Estimated by a model fitted to DFT

formula	method	remark	work of separation [J/m²]
Fe3C (010)/GdAlO3 (100) stack	ML-predicted r2SCAN+rVV10	this method failed a lab check: work of separation	2.1
VRh3 (100)/Sn (100) stack	ML-predicted r2SCAN+rVV10	-	3.4
KCl (110)/ZrGeO4 (112) stack	ML-predicted r2SCAN+rVV10	-	0.6
Ti2GaN (0001)/GaS (0001) stack	ML-predicted r2SCAN+rVV10	this method failed a lab check: work of separation	2
Sr-terminated SrSnO3 (010)/Ce (001) interface	ML-predicted r2SCAN+rVV10	this method failed a lab check: a work of adhesion's change between two substrates	1.5
α-silicon nitride-structured Si3N4 (10−10)/Au (111) interface	ML-predicted r2SCAN+rVV10	this method failed its lab check	1.6
Fm-3m Rb2S(111) on Pnma YScO3(110)	ML-predicted r2SCAN+rVV10	-	1
NiAl (111)/Ni5Ge3 (100) stack	ML-predicted r2SCAN+rVV10	-	3.7
Ta2C (01-11)/Sn (101) stack	ML-predicted r2SCAN+rVV10	-	2.4
Rh (100)/Ti3Ge (110) stack	ML-predicted r2SCAN+rVV10	-	5
HfMo2 (110)/Ba2ZnBi2 (010) stack	ML-predicted r2SCAN+rVV10	this method failed a lab check: work of separation	1.5
Rh(001) on Sn-ended Zr2SnC(0001) (211 MAX structure)	ML-predicted r2SCAN+rVV10	this method has passed no lab check, and failed one on pairs that react	4
V3Sb (110)/V2C (010) stack	ML-predicted r2SCAN+rVV10	-	6.1
Bi12GeO20 (100)/MgTe2 (100) stack	ML-predicted r2SCAN+rVV10	-	0.7
NbRu (101)/KAs (001) stack	ML-predicted r2SCAN+rVV10	this method failed a lab check: work of separation	2
CoGa3 (100)/BaAgP (10-10) stack	ML-predicted r2SCAN+rVV10	this method failed a lab check: work of separation	1.4
Pd3Sn (100)/LaBr3 (10-10) stack	ML-predicted r2SCAN+rVV10	this method failed a lab check: work of separation	0.7
P42/mnm MoO2(100) on P21/c Pd7Se2(100)	ML-predicted r2SCAN+rVV10	-	1.2
P6/mmm SrPd5(11-21) on Im-3m Ta(111)	ML-predicted r2SCAN+rVV10	-	4.3
Ti2GaC (0001)/Sc2C (01-11) stack	ML-predicted r2SCAN+rVV10	-	3.2
R-3m LiPb(10-11) on Fm-3m Li3Sb(100)	ML-predicted r2SCAN+rVV10	this method failed a lab check: work of separation	0.9
LuIr2 (110)/NdRhO3 (100) stack	ML-predicted r2SCAN+rVV10	this method failed a lab check: work of separation	4
Fm-3m Rh(100) on Pm-3m LaMg(100)	ML-predicted r2SCAN+rVV10	-	4.1
corundum-structured In2O3 (0001)/Bi (0001) interface	ML-predicted r2SCAN+rVV10	this method failed a lab check: a work of adhesion's change between two substrates	0.6